Output of a DFT surrogate for materials that may not exist (not calculations):

Within ML-r2SCAN, the Hf–W exchange defect in HfW7 [Im-3m] (charge: 0) is found to have a formation energy of a close antisite pair of 0.16 eV. The Fe–Ti exchange defect in CsCl-type TiFe (charge: 0) was studied in ML-r2SCAN, where its formation energy of a close antisite pair equals 3.35 eV. Within ML-r2SCAN, the Al–In exchange defect in InAl3O6 [C2/c] (charge: 0) is found to have a formation energy of a close antisite pair of 0.50 eV. The Fe–Cu exchange defect in stannite Cu2FeSnS4 (charge: 0) was studied in ML-r2SCAN, where its formation energy of a close antisite pair equals 0.44 eV. The Fe–Ti exchange defect in Fe2TiO5 [P1] (charge: 0) was studied in ML-r2SCAN, where its formation energy of a close antisite pair equals 0.56 eV. Ru and N on each other's sites in RuO(NO3)2 [P-421m] (charge: 0) was studied in ML-r2SCAN, where its formation energy of a close antisite pair equals 2.88 eV. Pr and Cd on each other's sites in Pr2Cd3Sb4 [P-3m1] (charge: 0) was studied in ML-r2SCAN+rVV10, where its formation energy of a close antisite pair equals 1.99 eV. Within ML-r2SCAN, the C–N exchange defect in C10H11N3O3 [P-1] (charge: 0) is found to have a formation energy of a close antisite pair of 0.82 eV. The In–Mg exchange defect in BaMgIrIn3 [Pmma] (charge: 0) was studied in ML-r2SCAN, where its formation energy of a close antisite pair equals 0.36 eV. Within ML-r2SCAN+rVV10, Sc and Bi on each other's sites in Sc3Bi4 [I-43d] (charge: 0) is found to have a formation energy of a close antisite pair of 2.69 eV. Cu and In on each other's sites in S2Cu2In [P42/mnm] (charge: 0) was studied in ML-r2SCAN, where its formation energy of a close antisite pair equals 1.12 eV. The Ge–Hf exchange defect in Hf3GeC2 [P63/mmc] (charge: 0) was studied in ML-r2SCAN, where its formation energy of a close antisite pair equals 5.80 eV. Within ML-r2SCAN, Ga and Cu on each other's sites in Cu2Ga3 [Fdd2] (charge: 0) is found to have a formation energy of a close antisite pair of 0.53 eV. The Sc–Mg exchange defect in Mg4ScRu5 [P4/mmm] (charge: 0) was studied in ML-r2SCAN, where its formation energy of a close antisite pair equals -0.06 eV. The Sn–Ni exchange defect in NiSnO3 [C2/c] (charge: 0) was studied in ML-r2SCAN, where its formation energy of a close antisite pair equals 1.07 eV. The Sc–As exchange defect in Sc3AsO7 [C2221] (charge: 0) was studied in ML-r2SCAN, where its formation energy of a close antisite pair equals 1.73 eV. Within ML-r2SCAN, Sr and Zr on each other's sites in Sr2ZrO4 [Pnma] (charge: 0) is found to have a formation energy of a close antisite pair of 2.43 eV. The La–Ca exchange defect in Ca2LaTa3O11 [Immm] (charge: 0) was studied in ML-r2SCAN, where its formation energy of a close antisite pair equals -0.05 eV. Within ML-r2SCAN, the F–O exchange defect in TlOF [P4/nmm] (charge: 0) is found to have a formation energy of a close antisite pair of 0.81 eV. Within ML-r2SCAN, the C–N exchange defect in Ge2(CN2)N2 [Aea2] (charge: 0) is found to have a formation energy of a close antisite pair of 2.83 eV. Within ML-r2SCAN, the Zn–Cu exchange defect in Sr2Zn3Cu22Ag2 [R-3m] (charge: 0) is found to have a formation energy of a close antisite pair of -0.11 eV. Al and Ge on each other's sites in SAlGe [I41md] (charge: 0) was studied in ML-r2SCAN, where its formation energy of a close antisite pair equals 1.43 eV. The S–Sr exchange defect in SrS2 [P21/m] (charge: 0) was studied in ML-r2SCAN+rVV10, where its formation energy of a close antisite pair equals 5.39 eV. Within ML-r2SCAN, the Rh–Pt exchange defect in Ni2Pt2Rh3 [Amm2] (charge: 0) is found to have a formation energy of a close antisite pair of -0.12 eV.